Machine-learning estimates, not calculations

Crystal	Theory	Remark	Interfacial work of separation [J m-2]
Pmn21 Cu2ZnSiS4(010) on R3m Sb2TeSe2(0001)	estimated r2SCAN+rVV10	-	0.3
Pm-3m PrMg(110)/P63/mmc TlInS2(0001)	estimated r2SCAN+rVV10	this method failed a lab check: work of separation	0.77